Machine-learning estimates, not calculations

| Compound | Theory | Remark | Ideal work of separation [J/m^2] |
|---|---|---|---|
| Zr<sub>3</sub>Te(110)/CaHCl(001) interface | ML-estimated r2SCAN+rVV10 | this method failed a lab check: work of separation | 0.6 |